Learned estimates of DFT results for possibly hypothetical materials (not simulated directly)

## Sn(100) on Ta2O5(111) (B-type pentoxide structure)
ML-r2SCAN+rVV10 with HSE06 band edges results
barrier height Φ<sub>Bn</sub>: 0.98 eV

## Bi(0001)/Ca-terminated CaTiO<sub>3</sub>(010)
ML-r2SCAN+rVV10 with HSE06 band edges results
barrier height Φ<sub>Bn</sub>: 2.04 eV

## K(110)/corundum-type Al<sub>2</sub>O<sub>3</sub>(0001)
ML-r2SCAN+rVV10 with HSE06 band edges results
barrier height Φ<sub>Bn</sub>: 2.90 eV

## Pd(001)/SnO(001)
ML-r2SCAN+rVV10 with HSE06 band edges results
barrier height Φ<sub>Bn</sub>: 0.01 eV

## CoAl(110)/La<sub>2</sub>SiO<sub>5</sub>(−101)
ML-r2SCAN+rVV10 with HSE06 band edges results
barrier height Φ<sub>Bn</sub>: 2.70 eV

## Ir(001) on ZnTiO3(0001) (ilmenite structure)
ML-r2SCAN+rVV10 with HSE06 band edges results
barrier height Φ<sub>Bn</sub>: 2.30 eV

## Au(111) on Ca-ended CaSnO3(010) (orthorhombic perovskite structure)
ML-r2SCAN+rVV10 with HSE06 band edges results
barrier height Φ<sub>Bn</sub>: 1.62 eV

## Mo(110) on LiGaO2(010) (β-NaFeO2 structure)
ML-r2SCAN+rVV10 with HSE06 band edges results
barrier height Φ<sub>Bn</sub>: 1.04 eV